| Formula | Theory | Ideal work of separation (unrelaxed) [J m-2] |
|---|---|---|
| monolayer GaSe on Re(10-10) | ML-r2SCAN+rVV10 | 2.01 |
| Zn (0001)/1L α-In2Se3 (octahedral In down) contact | ML-r2SCAN+rVV10 | 0.53 |